Learned estimates of DFT results for possibly hypothetical materials (not calculations).

When monoclinic In2Ge2O7(010) with a tetragonal Sr3SiO5(101) overlayer is calculated with ML-r2SCAN+rVV10 with HSE06 band edges, the valence offset (film less substrate) is 1.50 eV.

We ran ML-r2SCAN+rVV10 with HSE06 band edges on R-3m LaSb5O12(10-14) on F-43m InSb(110) and found that its valence offset (film less substrate) is -3.00 eV.

We ran ML-r2SCAN+rVV10 with HSE06 band edges on P-3m1 CaZn2As2(10-11) on Fm-3m CaF2(111) and found that its valence offset (film less substrate) is 6.47 eV.

When cubic BaSnO3(110) with a cubic MgAl2O4(100) overlayer, coincidence cell 2 is calculated with ML-r2SCAN+rVV10 with HSE06 band edges, the valence offset (film less substrate) is -0.39 eV.

We ran ML-r2SCAN+rVV10 with HSE06 band edges on cubic BaSnO3(110) with a mullite-type Bi2Al4O9(001) overlayer, coincidence cell 2 and found that its valence offset (film less substrate) is 0.84 eV.

When cubic CdSe(100) with a trigonal MgBr2(0001) overlayer is calculated with ML-r2SCAN+rVV10 with HSE06 band edges, the valence offset (film less substrate) is -2.57 eV.

When orthorhombic GeSe(100) with a rhombohedral MgCN2(01-12) overlayer is calculated with ML-r2SCAN+rVV10 with HSE06 band edges, the valence offset (film less substrate) is -1.34 eV.

When rhombohedral Ba2PCl(10-14) with a pyroxene-type BiGaO3(001) overlayer is calculated with ML-r2SCAN+rVV10 with HSE06 band edges, the valence offset (film less substrate) is -1.88 eV.

When R-3c Al2O3(0001) on Fddd RuAl2(001) is calculated with ML-r2SCAN+rVV10 with HSE06 band edges, the valence offset (film less substrate) is -4.56 eV.

When tetragonal CdGeAs2(100) with an orthorhombic LaScO3(100) overlayer is calculated with ML-r2SCAN+rVV10 with HSE06 band edges, the valence offset (film less substrate) is -3.05 eV.

We ran ML-r2SCAN+rVV10 with HSE06 band edges on C2/m Ga4GeO8(001) on Pa-3 ZnSe2(110) and found that its valence offset (film less substrate) is -3.02 eV.

When F-43m CuCl(100) on P63/mmc InGaO3(11-20), fit 2 is calculated with ML-r2SCAN+rVV10 with HSE06 band edges, the valence offset (film less substrate) is 2.28 eV.

When orthorhombic Al4CO4(010) with a rhombohedral InSe(0001) overlayer is calculated with ML-r2SCAN+rVV10 with HSE06 band edges, the valence offset (film less substrate) is 2.55 eV.

We ran ML-r2SCAN+rVV10 with HSE06 band edges on Fddd BaAu2P4(001) on Pnma SnS(100) and found that its valence offset (film less substrate) is 0.08 eV.

When cubic Gd2O3(110) with a tetragonal SnO2(110) overlayer is calculated with ML-r2SCAN+rVV10 with HSE06 band edges (remark: 4f levels left out), the valence offset (film less substrate) is -0.92 eV.

We ran ML-r2SCAN+rVV10 with HSE06 band edges on F-43m CdSe(110) on P63/mmc Li3As(10-11) and found that its valence offset (film less substrate) is -1.07 eV.

We ran ML-r2SCAN+rVV10 with HSE06 band edges on rock-salt TmN(100) with a rhombohedral Ca2AsI(10-14) overlayer (remark: 4f levels left out) and found that its valence offset (film less substrate) is 0.07 eV.

We ran ML-r2SCAN+rVV10 with HSE06 band edges on tetragonal Ba2SnO4(001) with an orthorhombic SrN6(001) overlayer and found that its valence offset (film less substrate) is -1.46 eV.

We ran ML-r2SCAN+rVV10 with HSE06 band edges on I-42d AgInS2(110) on I-42d AgInSe2(110) and found that its valence offset (film less substrate) is -0.28 eV.

We ran ML-r2SCAN+rVV10 with HSE06 band edges on cubic Mg2Sn(110) with a cubic Sc4C3(100) overlayer and found that its valence offset (film less substrate) is 0.03 eV.

When I-42d CuGaS2(110) on P21/m V2O5(001) is calculated with ML-r2SCAN+rVV10 with HSE06 band edges, the valence offset (film less substrate) is 1.92 eV.

When monoclinic As2Se3(010) with a cubic NaCl(100) overlayer is calculated with ML-r2SCAN+rVV10 with HSE06 band edges, the valence offset (film less substrate) is -2.03 eV.

We ran ML-r2SCAN+rVV10 with HSE06 band edges on tetragonal BaTe3(100) with a tetragonal MgF2(101) overlayer and found that its valence offset (film less substrate) is -5.15 eV.

We ran ML-r2SCAN+rVV10 with HSE06 band edges on tetragonal BaMoO4(001) with a rhombohedral B6As(0001) overlayer and found that its valence offset (film less substrate) is 2.95 eV.